| Crystal | Symmetry | System | Method | Result |
|---|---|---|---|---|
| Y2NaOF5 | I-4m2, no. 119 | (110)-oriented surface | ML-r²SCAN | VBM depth below vacuum 6.4 eV |
| ScPaC2 | R-3m | (0001) surface | ML-RPBE | N adsorption energy (RPBE) -1.2 eV |